Estimated by a model fitted to DFT

B2 YAg(100) with an orthorhombic Ir2Si(001) overlayer
functional: ML-predicted r2SCAN+rVV10
work of interfacial separation: 4.3 J m⁻²

half-Heusler VFeSb(110) with a cubic ZrRu(111) overlayer
functional: ML-predicted r2SCAN+rVV10
remark: this method failed a lab check: work of separation
work of interfacial separation: 3.7 J m⁻²

anti-anatase-type Mo2N(100) covered by Re(0001)
functional: ML-predicted r2SCAN+rVV10
remark: this method has passed no lab check, and failed one on pairs that react
work of separation (WoS): 4.1 J m⁻²

cubic Ca(111) with a cubic NdB6(111) overlayer
functional: ML-predicted r2SCAN+rVV10
work of interfacial separation: 1.5 J m⁻²

P6/mmm ScB2(11-20) on Pnma IrSi(011)
functional: ML-predicted r2SCAN+rVV10
work of interfacial separation: 4.9 J m⁻²

cubic Nb3Pt(110) with a hexagonal TiB2(10-11) overlayer
functional: ML-predicted r2SCAN+rVV10
work of interfacial separation: 4.5 J m⁻²

R-3m HgIn(01-12) on Fm-3m Al(111)
functional: ML-predicted r2SCAN+rVV10
work of interfacial separation: 1.3 J m⁻²

cubic Fe3O4(100) with an orthorhombic ScGe2(010) overlayer
functional: ML-predicted r2SCAN+rVV10
work of interfacial separation: 2.3 J m⁻²

Fd-3m LaNi2(100) on P63/mmc Ti(0001)
functional: ML-predicted r2SCAN+rVV10
work of interfacial separation: 3.6 J m⁻²

cubic CdTe(100) with a tetragonal Zr2Si(001) overlayer
functional: ML-predicted r2SCAN+rVV10
remark: this method failed a lab check: work of separation
work of interfacial separation: 2.3 J m⁻²

tetragonal TiAl3(001) with a tetragonal Cr5B3(112) overlayer
functional: ML-predicted r2SCAN+rVV10
work of interfacial separation: 4.4 J m⁻²

rock-salt LiI(100) with a bcc Li(111) overlayer
functional: ML-predicted r2SCAN+rVV10
remark: this method failed a lab check: work of separation
work of interfacial separation: 0.4 J m⁻²

R-3c LaCuO3(01-12) on Im-3m W(110)
functional: ML-predicted r2SCAN+rVV10
work of interfacial separation: 5.9 J m⁻²

orthorhombic perovskite-type YAlO3(010) covered by Ru(0001)
functional: ML-predicted r2SCAN+rVV10
remark: this method failed a lab check: a work of adhesion's change between two substrates
work of separation (WoS): 2.3 J m⁻²

cubic K2SnCl6(110) with a bcc Mo(110) overlayer
functional: ML-predicted r2SCAN+rVV10
remark: this method failed a lab check: work of separation
work of interfacial separation: 1.5 J m⁻²

orthorhombic SrCaSi(100) with a hexagonal NiAs(10-10) overlayer
functional: ML-predicted r2SCAN+rVV10
remark: this method failed a lab check: work of separation
work of interfacial separation: 1.7 J m⁻²